Mn1 Na6 S4 [P6<sub>3</sub>mc] was studied in ML-HSE06, where its estimated energy gap equals 3.00 eV.
GeAl2Te4 [I-4] was studied in ML-HSE06, where its estimated energy gap equals 0.97 eV.
KSb [P212121] was studied in ML-G0W0 with spin-orbit coupling, where its estimated energy gap equals 1.38 eV.
Within ML-HSE06, Ga1 Pd3 Sn6 Sr8 [R-3m] is found to have an estimated energy gap of 0.00 eV.
Within ML-HSE06, Ca2As9P3Pt8 [P21] is found to have an estimated energy gap of 0.57 eV.
Cd1 Fe2 O8 P2 [P1] was studied in ML-HSE06, where its estimated energy gap equals 2.72 eV.
Cs6O3Te2 [Pm-3m] was studied in ML-HSE06, where its estimated energy gap equals 2.50 eV.
Within ML-HSE06, Ba1 Ca3 N12 O6 Si10 [P1] is found to have an estimated energy gap of 5.13 eV.
Mg1 Na6 O4 [P6<sub>3</sub>mc] was studied in ML-HSE06, where its estimated energy gap equals 3.60 eV.
K3Y3Hf6Te18Pb2S2 [P21/c] was studied in ML-HSE06, where its estimated energy gap equals 1.09 eV.
BaCa8Mg2V6O26 [Pm] was studied in ML-HSE06, where its estimated energy gap equals 5.03 eV.
Ga2 K6 S15 Te3 Th6 [Pban] was studied in ML-GW (G₀W₀@r2SCAN), where its estimated energy gap equals 2.61 eV.
B1 Cs1 Mo4 S16 Ti5 [P312] was studied in ML-HSE06, where its estimated energy gap equals 1.26 eV.
LiBa2TcN4 [Pmmn] was studied in ML-HSE06, where its estimated energy gap equals 2.35 eV.
Within ML-GW (G₀W₀@HSE06), B5 I1 O9 Pb2 [Pnn2] is found to have an estimated energy gap of 5.23 eV.
Within ML-HSE06, Be2 S5 Zn3 [C2] is found to have an estimated energy gap of 4.21 eV.
Within ML-DD-RSH-CAM with spin-orbit coupling, Zn2(BF4)F3 [Pnma] is found to have an estimated energy gap of 11.09 eV.
Ag1 O6 Sr1 Ta1 Ti1 [F-43m] was studied in ML-DD-RSH-CAM with spin-orbit coupling, where its estimated energy gap equals 3.84 eV.
AuGaTe3 [P-1] was studied in ML-HSE06, where its estimated energy gap equals 0.31 eV.
Within ML-HSE06, K1 Na1 O1 [C2/m] is found to have an estimated energy gap of 3.43 eV.
Within ML-HSE06, Ge1 Se2 Zn1 [R3m] is found to have an estimated energy gap of 1.52 eV.
In10Sn2S19 [Cmc21] was studied in ML-HSE06, where its estimated energy gap equals 1.73 eV.
Hf1 O4 Pb1 [Cmmm] was studied in ML-DD-RSH-CAM with spin-orbit coupling, where its estimated energy gap equals 3.37 eV.
Cd9 Cu6 O20 Zn3 Zr1 [P-4m2] was studied in ML-HSE06, where its estimated energy gap equals 2.18 eV.